Task: estimate the ML model of a dielectric-dependent hybrid + SOC result for the junction between SrZr0.75Sn0.25O3 and LaSc0.5In0.5O3 on a (001) LaScO3 substrate (remark: this method failed a lab check).
Answer: hole barrier from the first layer into the second -0.60 eV

Q: What does ML-r2SCAN+rVV10 with HSE06 band edges give for the interface between Mo(110) and BaSO4(001)?
A: The electron barrier is 3.39 eV.

Task: estimate the ML-r²SCAN result for Na3CeNp2N6 [C2/m].
Answer: predicted band gap 0.58 eV

Q: What does ML-r2SCANh give for a neutral Va_{O} center in BiLu(BO3)2 [R-3] (O-rich growth conditions)?
A: The formation energy is 5.98 eV.

Q: What does ML-r²SCAN give for Rh/GaAs(001)?
A: The interface energy is 0.03 J/m².

Q: What does ML-r2SCAN+rVV10, without spin-orbit coupling, over all directions give for C13H14O2S2 [P-1]?
A: The electron effective mass is 5.2 electron masses.

Task: estimate the ML model of a dielectric-dependent hybrid + SOC result for the junction between β-Al1.25Ga0.75O3 and β-Al1.5Ga0.5O3 on a (−201) β-Al0.75Ga1.25O3 substrate (remark: this method failed a lab check).
Answer: hole barrier from the first layer into the second 0.09 eV

Q: What does ML-r²SCAN give for a (010)-oriented surface of Ni2Cu5Hg2 [Cmmm]?
A: The work function is 4.29 eV.

Task: estimate the ML-r2SCAN+rVV10 result for Li(110) on AlF3(11−20) (rhombohedral trifluoride structure) (remark: this method failed a lab check).
Answer: work of separation 0.85 J/m²

Task: estimate the ML-r2SCAN+rVV10 with HSE06 band edges result for Fe(110) on Sn-ended CaSnO3(010) (orthorhombic perovskite structure).
Answer: electron barrier 1.05 eV

Task: estimate the ML-r2SCAN+rVV10 result for a VN(100) contact to ML α-In2Se3 (octahedral In down).
Answer: unrelaxed work of separation 0.75 J/m²

Q: What does ML-DD-RSH-CAM give for a Zn_{Ga} center in orthorhombic AgGaS2 (remark: further charges may be stable)?
A: The transition level above valence band (0/-1) is 0.40 eV.

Task: estimate the ML-r²SCAN result for amorphous As19Zn70Se11 (remark: a learned potential made the glass).
Answer: static dielectric constant 17.7

Q: What does ML-r²SCAN give for SrIn5F17 [P1]?
A: The electronic permittivity is 2.41.

Task: estimate the ML-r²SCAN result for Pd2Ga2Al [P-3m1].
Answer: plasma frequency 5.91 eV

Task: estimate the ML-r2SCAN+rVV10 result for antifluorite Ir2P(100) grown on orthorhombic BiInO3(010) (remark: this method failed a lab check).
Answer: work of separation 2.38 J/m²